Approximate values from a learned model for materials that may not exist (not simulated directly)

crystal; space group; system; theory; remark; result
crystalline Hf3Nb on amorphous Al2O3; -; -; ML-r²SCAN; a learned potential made the glass; unrelaxed work of separation 4.1 J m-2
NbIrGe; F-43m; -; ML-r²SCAN; -; rigidity modulus 86 GPa
1L GeS on a Ti2CCl2 electrode; -; -; ML-r2SCAN+rVV10; -; unrelaxed work of separation W_sep 0.2 J m-2
Sc5Si3/Si(110) Schottky junction, with Pt segregated at the interface; -; -; ML-r²SCAN; -; interfacial energy per unit area (γ_int) -0.1 J m-2
orthorhombic LaFe2PN; Cmcm; -; ML-r2SCAN, from the Fermi surface; -; average plasma frequency 1.4 eV
orthorhombic La3GaSe6(110) surface; Cmc21; -; ML-r2SCAN+rVV10; -; surface formation energy 0.6 J m-2
58Ta2O5-42Al2O3 glass (mol%); -; -; ML-r2SCAN with HSE06's shift; "a learned potential made the glass; this method failed a lab check"; estimated band gap energy by the Tauc method 4.9 eV
CsCuTiSe3; P21/m; -; ML-r²SCAN; -; directionally averaged lattice thermal conductivity κl at 300 K for a monoisotopic composition (Peierls–Boltzmann equation, r2SCAN) 1.3 W m⁻¹ K⁻¹
orthorhombic CdAlO(BO3); Ccc2; point defect B_Al, at the allowed chemical potentials that minimize its formation energy; ML-r2SCAN with HSE06 band edges; further charges may be stable; formation energy ΔEf with the Fermi level at the center of the bandgap 0.4 eV
P42/mnm RuIn3(001)/P63/m Ca5P3O12F(11-20) stack; -; -; ML-r2SCAN+rVV10; this method failed a lab check; interface separation energy 0.7 J m-2
tetragonal ordered Al0.25Ga0.75; P4/mmm; -; ML-r²SCAN; -; ρ(300 K) 7 micro-ohm cm
Ta0.89Hf0.11O1.025N0.946 glass; -; -; ML-r2SCAN with HSE06's shift; "a learned potential made the glass; this method failed a lab check"; estimated band gap energy by the Tauc method 3.2 eV
Cu3Au(111) bonded to PbWO4(101); -; -; ML-r2SCAN+rVV10; this method failed a lab check; work of interfacial separation per unit area 0.6 J m-2
W3Zr deposited on a-HfSiO4; -; -; ML-r²SCAN; a learned potential made the glass; unrelaxed work of separation 2.2 J m-2
P6/mmm YSi2(10-10) on F-43m ScAuSn(110); -; -; ML-r2SCAN+rVV10 with HSE06 band edges; this method failed a lab check; electron Schottky barrier 0.2 eV
orthorhombic LiZnScSeS2; Cmcm; -; ML-r²SCAN; -; hole eff. mass 0.6 m_0
amorphous In4Hf5S91; -; -; ML-r2SCAN with HSE06's shift; "a learned potential made the glass; this method failed a lab check"; estimated band gap energy by the Tauc method 2.2 eV
Sn dissolved in Ag at 900 K; -; -; ML-r²SCAN; -; grain boundary segregation free energy -0.1 eV
Li dissolved in Pt at 450 K; -; -; ML-r²SCAN; -; grain boundary segregation free energy 0.0 eV
Ga3Sb deposited on a-HfO2; -; -; ML-r²SCAN; a learned potential made the glass; unrelaxed work of separation 0.7 J m-2
SrAl4Ag; F-43m; -; ML-r²SCAN; -; estimated bandgap energy 0.0 eV
monoclinic Y12Hf8Bi15Sb5(101) surface; P2/c; -; ML-r²SCAN; -; surface formation energy 0.8 J m-2
MgAl2Te2S2; P21/c; at 300 K; ML-r2SCAN+rVV10; -; lattice contribution to thermal conductivity in the isotopically pure limit 4 W m⁻¹ K⁻¹
RhTi3Te6; R-3; -; ML-r²SCAN; -; plasma frequency 2.1 eV
Fm-3m LiCl(100) with a R-3m Ba3Nb2O8(0001) overlayer; -; -; ML-r2SCAN+rVV10 with HSE06 band edges; -; ΔEv (film relative to the substrate) 0.3 eV
orthorhombic Fe3P2RuRh3; Cmcm; -; ML-r²SCAN; -; E_form -0.4 eV per atom
monoclinic Ra3Li3H19Ir2Os; P21; -; ML-HSE; -; estimated bandgap energy 3.5 eV
tetragonal ZrTi2Zn3; P4/mmm; -; ML-r²SCAN; -; estimated bandgap energy 0.0 eV
tetragonal Th2Ge2NbN7(100) surface; P-421m; -; ML-r²SCAN; -; surface formation energy 1.6 J m-2
MgB2C2; Pbcm; temperature: 300; ML-r²SCAN; -; directionally averaged lattice thermal conductivity κl at 300 K for a monoisotopic composition (Peierls–Boltzmann equation, r2SCAN) 42 W m⁻¹ K⁻¹
22Al2O3-35.4BaO-22TiO2-20.7ZnO glass (mol%); -; -; ML-r2SCAN+rVV10; a learned potential made the glass; Young's modulus 69 GPa
Si3HgS4; I222; (010) surface, from the bulk band edges; ML-HSE; -; ionization energy 6.1 eV